Values estimated by a neural network for real and hypothetical materials (not calculations):

ML-r2SCAN meta-GGA predicts that a neutral N vacancy in tetragonal ZnGa2GeN4 [I-42m, tetragonal] (N-rich limit) has a formation energy of 3.48 eV.
ML-r2SCAN meta-GGA predicts that a neutral Zn vacancy in orthorhombic ZnAl2As2Te [Pca21, orthorhombic] (Zn-rich limit) has a formation energy of 2.57 eV.
ML-r2SCAN meta-GGA predicts that a neutral Se vacancy in CaZn7Se8 [P3m1] (Se-rich) has a formation energy of 3.61 eV.
ML-r2SCAN+rVV10 predicts that a neutral As vacancy in monoclinic Sr2RhAs [P21/m, monoclinic] (As-rich limit) has a formation energy of 3.93 eV.
ML-r2SCAN+U gives a neutral O vacancy in CoGeO2 [P21] (O-rich) a formation energy of 3.82 eV.
ML-r2SCAN meta-GGA gives a neutral O vacancy in monoclinic Ca2MoUO8 [P2, monoclinic] (O-rich limit) a formation energy of 3.22 eV.
ML-r2SCAN meta-GGA predicts that a neutral S vacancy in Cu2ZnS3 [Cc] (S-rich) has a formation energy of 1.58 eV.
ML-r2SCAN meta-GGA gives a neutral N vacancy in Zr4WN4 [I4/m] (N-rich) a formation energy of 3.51 eV.
ML-r2SCAN meta-GGA predicts that a neutral O vacancy in Rb2W3O9(SO3) [P31c] (O-rich) has a formation energy of 2.76 eV.
ML-r2SCAN+rVV10 gives a neutral Zn vacancy in monoclinic Al2Pd5Zn5 [C2/m, monoclinic] (Zn-rich limit) a formation energy of 1.06 eV.
ML-r2SCAN meta-GGA predicts that a neutral Ho vacancy in tetragonal Ho4RuCu3 [P4/mmm, tetragonal] (Ho-rich limit) has a formation energy of 2.49 eV.
ML-r2SCAN+U predicts that a neutral O vacancy in SrBiPt2O5 [P4/mmm] (O-rich) has a formation energy of 2.38 eV.
ML-r2SCAN+D4 predicts that a neutral Se vacancy in tetragonal La6Ge8Se9 [I-4m2, tetragonal] (Se-rich limit) has a formation energy of 3.00 eV.
ML-r2SCAN meta-GGA predicts that a neutral O vacancy in cubic BeMnO3 [Pm-3m, cubic] (O-rich limit) has a formation energy of 2.17 eV.
ML-r2SCAN meta-GGA predicts that a neutral N vacancy in rhombohedral HfTaN2 [R-3m, rhombohedral] (N-rich limit) has a formation energy of 1.98 eV.
ML-r2SCAN+rVV10 gives a neutral S vacancy in cubic BaLa2Y2CdS8 [Fd-3m, cubic] (S-rich limit) a formation energy of 3.95 eV.
ML-r2SCAN meta-GGA predicts that a neutral Te vacancy in trigonal Sr4B4Te8Mo6Ru [P3m1, trigonal] (Te-rich limit) has a formation energy of 2.96 eV.
ML-r2SCAN+D4 gives a neutral N vacancy in rhombohedral Ga3WN5 [R3m, rhombohedral] (N-rich limit) a formation energy of 1.10 eV.
ML-r2SCAN meta-GGA gives a neutral Au vacancy in tetragonal Sr2AuGa7 [P4mm, tetragonal] (Au-rich limit) a formation energy of 1.45 eV.
ML-r2SCAN+rVV10 predicts that a neutral Sc vacancy in orthorhombic ScO3 [Cmcm, orthorhombic] (Sc-rich limit) has a formation energy of 12.29 eV.
ML-r2SCAN meta-GGA predicts that a neutral Mn vacancy in MnRh2S4 [Fd-3m] (Mn-rich) has a formation energy of 3.24 eV.
ML-r2SCAN+rVV10 predicts that a neutral Br vacancy in tetragonal Cs2PuBr4 [I4/mmm, tetragonal] (Br-rich limit) has a formation energy of 3.73 eV.
ML-r2SCAN meta-GGA predicts that a neutral N vacancy in tetragonal La4Au2N [I4/mmm, tetragonal] (N-rich limit) has a formation energy of 3.39 eV.
ML-r2SCAN meta-GGA gives a neutral Zr vacancy in hexagonal Ag5Zr3 [P63/mcm, hexagonal] (Zr-rich limit) a formation energy of 1.72 eV.
ML-r2SCAN meta-GGA predicts that a neutral O vacancy in BiSbO4 [Pnna] (O-rich) has a formation energy of 3.22 eV.
ML-r2SCAN meta-GGA gives a neutral O vacancy in orthorhombic Ta6AlCrSbO15 [Cmm2, orthorhombic] (O-rich limit) a formation energy of 5.20 eV.
ML-r2SCAN meta-GGA gives a neutral Fe vacancy in tetragonal MnFe3Al4 [I4/mmm, tetragonal] (Fe-rich limit) a formation energy of 0.80 eV.
ML-r2SCAN+rVV10 gives a neutral Bi vacancy in orthorhombic Y5Si2Bi2 [Cmce, orthorhombic] (Bi-rich limit) a formation energy of 3.68 eV.
ML-r2SCAN meta-GGA predicts that a neutral Cl vacancy in monoclinic Co2(PO4)Cl [C2/c, monoclinic] (Cl-rich limit) has a formation energy of 3.95 eV.
ML-r2SCAN meta-GGA predicts that a neutral vanadium vacancy in monoclinic silver pyrovanadate [C2, monoclinic] (V-rich limit) has a formation energy of 10.93 eV.
ML-r2SCAN meta-GGA gives a neutral La vacancy in cubic LaS6 [Pm-3m, cubic] (La-rich limit) a formation energy of 7.19 eV.
ML-r2SCAN meta-GGA gives a neutral C vacancy in hexagonal Lu5Ge3C [P63/mcm, hexagonal] (C-rich limit) a formation energy of 0.31 eV.